- Cu2Mo(P2O7)2 (C2/c): ML-r²SCAN+U and HSE06 high-frequency relative permittivity 3.09
- Ca2CoSbO6 (C2/m), O migration by the vacancy mechanism, charge: -2, path: the easiest: ML-r²SCAN+U on a learned potential's paths barrier height for migration 0.90 eV
- Pt3IrAg2 (R-3m): ML-r²SCAN modulus of elasticity in shear 76 GPa
- glassy Al22As34Se44 (at.%): ML-r²SCAN (remark: a learned potential made the glass) static dielectric constant 11.1
- SnSeO (P-3m1): ML-r²SCAN formation enthalpy -0.94 eV atom⁻¹
- glassy Si11As7Te54Se28 (at.%): ML-r²SCAN+D3 (remark: a learned potential made the glass) formation energy per atom -0.03 eV atom⁻¹
- Pt3Be on amorphous ZrO2: ML-r²SCAN (remark: a learned potential made the glass; this method failed a lab check) Φm,eff 4.91 eV
- amorphous Si63Al37 oxynitride with 51% N: ML-r²SCAN with HSE06's shift (remark: a learned potential made the glass; this method failed a lab check) estimated E_Tauc 5.11 eV
- a-SiO2/a-HfO2 (oxide layer: 75% Al + 25% V): ML-r²SCAN (remark: a learned potential made the glass; this method failed a lab check; the HfO2 is largely crystalline) ΔVt 0.123 V
- glassy La2O3–ZrO2–Al2O3 (75.7 mol% La2O3, 19.8 mol% ZrO2, 4.5 mol% Al2O3): ML-r²SCAN with HSE06's shift (remark: a learned potential made the glass; this method failed a lab check) estimated E_Tauc 5.03 eV
- Bi2GeS4 (Pnma): ML-r²SCAN effective hole mass 1.01 m₀
- Cu3Au-type HfIr3(100)/monoclinic ScAl3N4(010) [wurtzite (11-20)] junction: ML-r²SCAN+rVV10 (remark: this method failed a lab check) work of separation per unit area 3.10 J/m2